# Properties predicted by machine learning for materials that may not exist

A neutral Zn vacancy in Zn2CoSn (P4/mmm) (Zn-rich) was studied in ML-r2SCAN, where its formation enthalpy equals 0.04 eV.

amorphous Sb63Al37 oxide was studied in ML-r2SCAN+rVV10 (remark: a learned potential made the glass), where its volumetric mass density equals 5.15 g/cm³.

the junction between LaxY1−xScO3 (x = 0.5) and lead metastannate, strained to La0.5Bi0.5GaO3 (001) was studied in an ML model of a dielectric-dependent hybrid + SOC (remark: this method failed a lab check), where its conduction band discontinuity ΔE_c (positive if higher in PbSnO3) equals -2.64 eV.

Within ML-r2SCAN, a-SiSrAlON (27 at.% Si, 6.9 at.% Sr, 4.6 at.% Al, 48.5 at.% O and 12.9 at.% N) (remark: a learned potential made the glass) is found to have a ΔE_f of -2.59 eV/atom.

Within ML-r2SCAN+rVV10, Ca4Bi4Se5S5 (R3c) is found to have a directionally averaged lattice thermal conductivity κ_l at room temperature for a monoisotopic composition (Peierls–Boltzmann equation, r2SCAN) of 1.58 W m⁻¹ K⁻¹.

GdMg2Bi2 (P-3m1, trigonal) was studied in ML-r2SCAN+rVV10, where its heat of formation equals -0.57 eV/atom.

Within ML-r2SCAN+rVV10, K2TaVTe4 (P-6m2) is found to have an estimated band gap E_g of 0.11 eV.

Within ML-r2SCAN and r2SCAN+rVV10, Sr2ZnBiSb (Cmc21) is found to have a static relative permittivity of 18.7.